Within ML-r²SCAN+D3, a-As-S-Se (44 at.% S and 6 at.% Se, balance As) (remark: a learned potential made the glass) is found to have an estimated gap without tail states of 1.9 eV.
F-43m GaP(110) on P213 RuGe(110) was studied in ML-r²SCAN+rVV10 (remark: this method failed a lab check), where its work of separation equals 1.8 J/m².
Within ML-r2SCAN, Mo2Mn2AuAl2B2 (No. 65) is found to have a shear modulus of 103 GPa.
Within ML-r2SCAN, Ca3Si2O7 (No. 148) is found to have a static permittivity of 9.
The neutral S vacancy in SrPbS2 (No. 141) (under sulfur-rich conditions) was studied in ML-r²SCAN+rVV10, where its defect formation energy equals 3.7 eV.
Within ML-r²SCAN with HSE06 band edges, La2Sb on InGaAs2 (001) (remark: this method failed a lab check) is found to have an electron barrier of -0.4 eV.
Within ML-r²SCAN+rVV10 with HSE06 band edges, the Cu2ZnGeSe4 (001) (I-42m)/ZnS (110) (F-43m) interface is found to have a valence offset (film less substrate) of 1.9 eV.
Within ML-r²SCAN+D3, a-As-S-Te (44 at.% S and 5 at.% Te, balance As) (remark: a learned potential made the glass) is found to have an estimated gap without tail states of 1.7 eV.
VSi2 on GaSb (001) was studied in ML-r²SCAN with HSE06 band edges (remark: this method failed a lab check), where its electron barrier equals 0.4 eV.
Within ML-r2SCAN, a dilute Ge solute in Ir (Im-3m) is found to have a heat of solution from its element of 0.4 eV.
the In0.125Ga0.875As0.625P0.375/GaAsP (P fraction 0.125) heterojunction, strained to GaAs (001) was studied in ML-HSE06 + SOC (remark: this method failed a lab check), where its hole barrier from the first layer into the second equals -0.1 eV.
the In0.625Al0.0625Ga0.3125As/Hg0.125Mg0.875S0.5625Se0.4375 heterojunction, strained to In0.75Al0.25As (001) was studied in ML-HSE06 + SOC (remark: this method failed a lab check), where its hole barrier from the first layer into the second equals 1.5 eV.
the GaAsP (P fraction 0.0625)/AlPSb (Sb fraction 0.5) heterojunction, strained to GaAs (001) was studied in ML-HSE06 + SOC (remark: this method failed a lab check), where its electron barrier from the first layer into the second equals -0.1 eV.
SrCuO2 (Cmcm) was studied in ML-PBEsol+U (remark: without LO-TO splitting), where its top optical phonon equals 572 cm⁻¹.
ZnBe2O3 (No. 44) was studied in ML-r2SCAN, where its mean electron mass equals 0.4 electron masses.
Within ML-r²SCAN+rVV10, the (100) face of Cs2Mg19Te20 (No. 115) (from the bulk band edges) is found to have an ionization potential of 5.3 eV.
Within ML-r²SCAN+rVV10, a-Si-Ge-As (22 at.% Ge and 16 at.% As, balance Si) (remark: a learned potential made the glass) is found to have a density of 4.1 g/cm³.
BaRa3Sr3MgAs4F4 (No. 2) was studied in ML-r2SCAN, where its shear modulus equals 23 GPa.
GaAsO4 (No. 8) was studied in ML-r2SCAN, where its static permittivity equals 6.3.
Within ML-r²SCAN+rVV10, ScAlSe3 (No. 62) is found to have a hole mass of 1.0 m_e.
Tl (10-10)/1L GaTe was studied in ML-r²SCAN+rVV10, where its unrelaxed work of separation equals 0.3 J/m².
Within ML-r²SCAN on a learned potential's paths, vacancy-mediated Pd self-diffusion in Pd6InSb (No. 187) (path: the easiest) is found to have a migration barrier of 0.9 eV.
Within ML-r2SCAN, La2Y2ZnInIr9Rh (No. 156) is found to have a shear modulus of 62 GPa.
Within ML-r²SCAN+rVV10, amorphous tin titanium tungsten oxide (Ti/(Sn+Ti+W) = 0.16, W/(Sn+Ti+W) = 0.13) (remark: a learned potential made the glass) is found to have a density of 6.2 g/cm³.
Within ML-HSEsol, MgScReN4 (No. 91) is found to have an estimated band gap of 2.7 eV.
Within ML-r²SCAN+U, AgFe5O8 (No. 212) (remark: without LO-TO splitting) is found to have a top optical phonon of 683 cm⁻¹.
Within ML-HSE06, CuV5Se12 (No. 8) is found to have an estimated band gap of 0.0 eV.
CaZrN2 (No. 160) was studied in ML-r2SCAN, where its bulk modulus equals 161 GPa.
Within ML-r2SCAN, ScIn2TaO6 (No. 149) is found to have an energy of formation of -2.6 eV per atom.
the GeSn (Sn fraction 0.0625)/SiGe (Ge fraction 0.78125) heterojunction, strained to In0.1875Al0.25Ga0.5625As0.4375P0.5625 (001) was studied in ML-HSE06 + SOC (remark: this method failed a lab check), where its hole barrier from the first layer into the second equals 0.3 eV.
AgSbSe2F6 (No. 187) was studied in ML-HSE06, where its estimated band gap equals 2.1 eV.
Within ML-r2SCAN, the (021) face of Zr7In3C2 (No. 65) is found to have a surface energy of 1.7 J/m².